# Properties predicted by machine learning for known or invented materials

We ran ML-r2SCAN+rVV10 on non-crystalline Hf₀.₈₅Mg₀.₀₈Al₀.₀₇O₁.₈₈₅ (remark: a learned potential made the glass) and found that its energy of formation is -3.66 eV per atom.
We ran ML-r2SCAN+rVV10 on amorphous C74P8H15O3 at 2.606 g/cm³ (remark: a learned potential made the glass) and found that its energy of formation is 0.35 eV per atom.
When non-crystalline Y₀.₅₆Mg₀.₄₄O₁.₂₈ is calculated with ML-r2SCAN+rVV10 (remark: a learned potential made the glass), the energy of formation is -3.41 eV per atom.
When amorphous Fe63Nb19Hf7Si11 is calculated with ML-r²SCAN (remark: a learned potential made the glass), the energy of formation is -0.01 eV per atom.
When amorphous Nb78Zr22 oxynitride with 46% N is calculated with ML-r2SCAN+rVV10 (remark: a learned potential made the glass), the energy of formation is -2.18 eV per atom.
We ran ML-r2SCAN+rVV10 on non-crystalline Ag₃₉Se₆₁ (remark: a learned potential made the glass) and found that its energy of formation is 0.00 eV per atom.
When amorphous Zr39Mg40Hf21 oxide is calculated with ML-r2SCAN+rVV10 (remark: a learned potential made the glass), the energy of formation is -3.45 eV per atom.
When amorphous Ti37Ga36Ge17Si10 oxide is calculated with ML-r2SCAN+rVV10 (remark: a learned potential made the glass), the energy of formation is -2.54 eV per atom.
When non-crystalline Ge₃₁S₃₈Si₁₂Te₁₉ is calculated with ML-r2SCAN+rVV10 (remark: a learned potential made the glass), the energy of formation is -0.25 eV per atom.
When non-crystalline In₀.₇₅Al₀.₁₆Ga₀.₀₉O₁.₅ is calculated with ML-r2SCAN+rVV10 (remark: a learned potential made the glass), the energy of formation is -2.02 eV per atom.
We ran ML-r²SCAN on a-Si₁₆Sr₆Y₄Zn₇₄ (remark: a learned potential made the glass) and found that its energy of formation is -0.05 eV per atom.
We ran ML-r²SCAN on a-Ta₂₄Ti₆₇Zr₉ (remark: a learned potential made the glass) and found that its energy of formation is 0.15 eV per atom.